Within ML-r²SCAN+rVV10 with HSE06 band edges, oxygen incorporated on the tellurium sublattice (O_Te) in K₂Te₂ [P-62m] (remark: further charges may be stable) is found to have a donor level (0/+) above E_v of 0.35 eV.
Within ML-r²SCAN with HSE06 band edges, an oxygen antisite on the zinc site (O_Zn) in GeO₃Zn₂ [R3c] (remark: further charges may be stable) is found to have a donor level (0/+) above E_v of 0.69 eV.
Beryllium incorporated on the oxygen sublattice (Be_O) in Ag₂InO₄Sc [P-3m1] was studied in ML-HSE06 (remark: further charges may be stable), where its donor level (0/+) above E_v equals 1.57 eV.
Within ML-HSE06, oxygen incorporated on the selenium sublattice (O_Se) in Se₃TaTl [Pnma] (remark: further charges may be stable) is found to have a donor level (0/+) above E_v of 0.01 eV.
A phosphorus vacancy (V_P) in AlPSiSr₂ [P2₁/m] was studied in ML-HSE06 (remark: further charges may be stable), where its donor level (0/+) above E_v equals 0.64 eV.
Within ML-HSE06, carbon incorporated on the oxygen sublattice (C_O) in MoO₄Sr [I4₁/a] (remark: further charges may be stable) is found to have a donor level (0/+) above E_v of 3.42 eV.
A hydrogen interstitial defect (Hᵢ) in Mo₃O₁₂Y₂ [Pba2] was studied in ML-r²SCAN with HSE06 band edges (remark: further charges may be stable), where its donor level (0/+) above E_v equals 4.04 eV.
A selenium interstitial (Seᵢ) in Se₂Si [P2₁/c] was studied in ML-r²SCAN+rVV10 with HSE06 band edges (remark: further charges may be stable), where its donor level (0/+) above E_v equals 0.41 eV.
Niobium incorporated on the tin sublattice (Nb_Sn) in O₄SnTi [I4₁md] was studied in ML-r²SCAN with HSE06 band edges (remark: further charges may be stable), where its donor level (0/+) above E_v equals 3.05 eV.
Within ML-HSE06, a strontium antisite on the antimony site (Sr_Sb) in Ga₂Sb₂Sr [P2/m] (remark: further charges may be stable) is found to have a donor level (0/+) above E_v of 0.07 eV.
Sulfur incorporated on the bismuth sublattice (S_Bi) in BiGaO₆Te [P312] was studied in ML-r²SCAN with HSE06 band edges (remark: further charges may be stable), where its donor level (0/+) above E_v equals 1.81 eV.
A lanthanum vacancy (V_La) in La₂O₁₁Ti₄ [C2/c] was studied in ML-HSE06 (remark: further charges may be stable), where its donor level (0/+) above E_v equals 1.43 eV.